Estimates for ideal, clean interfaces

{"compound": "film of TiGe2 (010) on Tc (10-10)", "method": "ML-predicted r2SCAN+rVV10", "work of separation [J/m2]": 3.9}
{"compound": "Sc (0001) on top of B-terminated YB2 (0001)", "method": "ML-predicted r2SCAN+rVV10", "remark": "this method has passed no lab check, and failed one on pairs that react", "work of separation [J/m2]": 7.2}
{"compound": "Fm-3m Co2FeAl(110) on P4/mmm CuAu(110)", "method": "ML-predicted r2SCAN+rVV10", "work of separation [J/m2]": 3.4}
{"compound": "film of NbP (103) on Na2S (110)", "method": "ML-predicted r2SCAN+rVV10", "remark": "this method failed a lab check: work of separation", "work of separation [J/m2]": 0.7}
{"compound": "film of Th (111) on CaMg2Sb2 (0001)", "method": "ML-predicted r2SCAN+rVV10", "remark": "this method failed a lab check: work of separation", "work of separation [J/m2]": 1.2}
{"compound": "film of Ga2Se3 (010) on CuAlS2 (101)", "method": "ML-predicted r2SCAN+rVV10", "work of separation [J/m2]": 0.5}
{"compound": "film of AlSb (110) on ScAlO3 (100)", "method": "ML-predicted r2SCAN+rVV10", "work of separation [J/m2]": 0.9}
{"compound": "Fm-3m Li3Sb(100) on Pbcn AlTaO4(010)", "method": "ML-predicted r2SCAN+rVV10", "work of separation [J/m2]": 1.6}